A machine-learned model estimated all of the following values to approximate the stated functional; they are not calculations or measurements. Some random noise has been added.

For the first-neighbour pair formed by a single H interstitial and the Cr_Zn substitutional defect in ZnO, the pair binding energy (neutral charge states, negative if unbound) at the estimated HSE06 level of theory is about 1.0 eV.
Note that the estimated r2SCAN dopant segregation energy for N on a host lattice site at an interface site in the V3Ge (relaxed from COD 1538974)/SiGe(110) stack (remark: an idealized interface) is -3.19 eV.
For a system consisting of one Ni atom in an interstitial position located at the Si(110)/EuSi2 (ThSi2 type) boundary (remark: an idealized interface), the estimated r2SCAN segregation energy (final minus initial energy as the dopant leaves the semiconductor interior for the best interface site) is -2.17 eV.
The interface segregation energy (referenced to the dopant inside the semiconductor, negative if the best interface site attracts it) for Nb at an interstitial site at an interface site in the NiSi2/Ge(110) stack (remark: an idealized interface), according to estimated r2SCAN, is -3.7 eV.
Estimated r2SCAN predicts the energy of segregation (dopant at the optimal interface site minus dopant in the semiconductor) for Ga occupying one Si site at the boundary between Si(001) and a film of NbCrN (relaxed from COD 1528599) (remark: an idealized interface) to be about -0.87 eV.
For the relaxed work of separation (cost per unit area of detaching the film, with the impurity on the more favourable face) for the interface between Co(0001) and CaF2(111) (fluorite structure) containing 3.9 atoms of Si per square nanometre (remark: not checked against measurements), the estimated r2SCAN value is about 0.6 J/m².
Estimated r2SCAN | a single Al interstitial at the interface between Cr3Ge and SiGe(001) (remark: an idealized interface) | bulk-to-interface transfer energy (dopant energy at the best interface site minus that in the semiconductor) | about -3.3 eV
The pair binding energy (energy of the isolated neutral defects minus that of the neutral pair) obtained with estimated HSE06 for a substitutional W atom immediately neighbouring one Cu atom in an interstitial position in silicon is about 1.3 eV.
For a system consisting of one Mg atom in place of a host Si atom at the interface that Si(111) forms with ScNiSi (remark: an idealized interface), the estimated r2SCAN best-site segregation energy (interface minus semiconductor interior) is -1.8 eV.
In this work, the pair dissociation energy (energy needed to split the neutral pair into isolated neutral defects) for a single Se atom replacing Ge immediately neighbouring N on the Ge sublattice in Ge (Fd-3m) at the estimated HSE06 level is 2.08 eV.
This section concerns a defect pair in zinc-blende ZnSe with the Na interstitial next to Bi substituting for Zn, whose association energy (energy released on pairing, with all species neutral) in estimated HSE06 is 0.8 eV.
In the estimated r2SCAN+rVV10 description of TiN(001)/rock salt-type NaCl(001) with O at a coverage of 0.56 ML between film and substrate (remark: this method failed a lab check: a work of adhesion's change between two substrates), the separation energy per unit area (after relaxation, impurity kept on the side that minimizes the energy) is about 0.5 J/m2.
The pair binding energy (energy of the isolated neutral defects minus that of the neutral pair) for a single Ru atom replacing Ge immediately neighbouring Mo on a host lattice site in Ge (Fd-3m), according to estimated HSE06, is 1.2 eV.
If you need the segregation energy for the amorphous La2O3/Ge(001) interface with substitutional Sb (remark: an idealized interface; a learned potential made the glass), estimated r2SCAN gives -0.7 eV.
Note that the estimated r2SCAN relaxed separation work (lower of the values for leaving the impurity on the film or on the substrate) for Pd(001) on wurtzite-type ZnO(10-10) with 3.6e14 S atoms per square centimetre trapped beneath the film (remark: not checked against measurements) is about 0.4 J/m².
Estimated HSE06 puts the defect-defect binding energy for zinc-blende ZnSe in which an empty Zn lattice site has captured a single H interstitial (remark: all defects neutral) at about 3.3 eV.
